Calculated results with some random noise added

rock-salt MgO, Mg vacancy adjacent to a H interstitial defect by approximate HSE => binding energy (positive if they attract) (Fermi level at the valence band's top) 1.45 eV
beta-Ga2O3, O-site C adjacent to a Li interstitial defect by approximate HSE (remark: the host may rearrange around C_O–Li_i(+4)) => binding energy (positive if they attract) (C_O(+3) + Li_i(+1) → C_O–Li_i(+4)) -0.6 eV
monoclinic HfO2, O-site F adjacent to Hf-site Zr by approximate HSE => binding energy (positive if they attract) (F_O(0) + Zr_Hf(0) → F_O–Zr_Hf(0)) 0.62 eV
fluorite CaF2, F vacancy adjacent to a H interstitial defect by approximate HSE (remark: the atom fills the vacancy) => binding energy (positive if they attract) (v_F(+1) + H_i(-1) → v_F–H_i(0)) 2.27 eV
4H-SiC (P63mc), C on Si's site next to interstitial C by approximate HSE => binding energy (positive if they attract) (between neutral defects) 3.63 eV
alpha-quartz SiO2 (P3221), Si-site Sn adjacent to the Si vacancy by approximate HSE (remark: Sn_Si–v_Si(-2) can rearrange into a lower defect; Sn_Si–v_Si(-2) may not be converged; Sn_Si–v_Si can rearrange into a lower defect; the host may rearrange around v_Si(-2)) => binding energy (positive if they attract) (Sn_Si(0) + v_Si(-2) → Sn_Si–v_Si(-2)) 1.99 eV
hexagonal GeO2, Ge-site Hf adjacent to a H interstitial defect by approximate HSE (remark: the host may rearrange around Hf_Ge–H_i(-1); the host may rearrange around H_i(-1)) => binding energy (positive if they attract) (Hf_Ge(0) + H_i(-1) → Hf_Ge–H_i(-1)) 0.56 eV
2H-WS2 (P63/mmc), N on S's site next to a vacancy of W by approximate HSE (remark: N_S–v_W(-3) may not be converged) => binding energy (positive if they attract) (N_S(-1) + v_W(-2) → N_S–v_W(-3)) -1.13 eV
ZrSiO4 (I41/amd), O-site F adjacent to the O vacancy by approximate HSE (remark: the host may rearrange around F_O(-1)) => binding energy (positive if they attract) (Fermi level at the host's own trapped electron's level) -0.49 eV
sinoite (Si2N2O), O-site F adjacent to the O vacancy by approximate HSE => binding energy (positive if they attract) (F_O(-1) + v_O(0) → F_O–v_O(-1)) -0.1 eV
wurtzite ZnO, Zn-site Li adjacent to the O vacancy by approximate HSE (remark: Li_Zn probably holds its hole too weakly here) => binding energy (positive if they attract) (Li_Zn(-1) + v_O(0) → Li_Zn–v_O(-1)) -0.32 eV
rutile TiO2 (P42/mnm), Ga on Ti's site next to Mg on Ti's site by approximate HSE (remark: sensitive to the host's soft mode) => binding energy (positive if they attract) (Ga_Ti(-1) + Mg_Ti(-2) → Ga_Ti–Mg_Ti(-3)) -0.29 eV
zinc-blende GaAs, Ga-site B adjacent to As-site C by approximate HSE => binding energy (positive if they attract) (Fermi level at mid-gap) -0.23 eV
bixbyite In2O3, In-site Ge adjacent to In-site Hf by approximate HSE => binding energy (positive if they attract) (between neutral defects) -0.46 eV
tetragonal TiSrO3 (I4/mcm), Ti-site Fe adjacent to the O vacancy by approximate HSE (remark: sensitive to the host's soft mode; the perfect host can distort, which the reference lacks) => binding energy (positive if they attract) (Fe_Ti(0) + v_O(+2) → Fe_Ti–v_O(+2)) 0.5 eV
rutile SnO2 (P42/mnm), Ta on Sn's site next to Zn on Sn's site by approximate HSE => binding energy (positive if they attract) (between neutral defects) 2.6 eV
wurtzite GaN, Ga-site Cd adjacent to Ga-site Fe by approximate HSE => binding energy (positive if they attract) (Cd_Ga(-1) + Fe_Ga(0) → Cd_Ga–Fe_Ga(-1)) -0.13 eV
diamond cubic Si (Fd-3m), As on Si's site next to interstitial N by approximate HSE => binding energy (positive if they attract) (As_Si(+1) + N_i(+1) → As_Si–N_i(+2)) -0.45 eV
hexagonal La2O3 (P-3m1), La-site Al adjacent to the O vacancy by approximate HSE => binding energy (positive if they attract) (Al_La(-1) + v_O(0) → Al_La–v_O(-1)) 0.37 eV
wurtzite AlN (P63mc), Al-site Ga adjacent to a native N interstitial by approximate HSE => binding energy (positive if they attract) (Ga_Al(0) + N_i(+2) → Ga_Al–N_i(+2)) 0.14 eV
2H-MoS2 (P63/mmc), S-site F adjacent to Mo-site Ta by approximate HSE => binding energy (positive if they attract) (F_S(+1) + Ta_Mo(-1) → F_S–Ta_Mo(0)) 0.83 eV
h-BN (P63/mmc), B vacancy adjacent to the N vacancy by approximate HSE (remark: v_B can rearrange into a lower defect) => binding energy (positive if they attract) (v_B(-1) + v_N(0) → v_B–v_N(-1)) 5.8 eV
HfZrO4 (Pc), Al on Hf's site next to W on Hf's site, an ordered alloy by approximate HSE (remark: the host may rearrange around Al_Hf(+1)) => binding energy (positive if they attract) (Fermi level at the host's own trapped hole's level) 0.62 eV
α-Al2O3 (R-3c), Al-site Ga adjacent to Al-site Ga by approximate HSE (remark: some electrons of Ga_Al–Ga_Al(-2) may be the host's own; some electrons of Ga_Al(-2) may be the host's own) => binding energy (positive if they attract) (Fermi level at the conduction band's bottom) -1.44 eV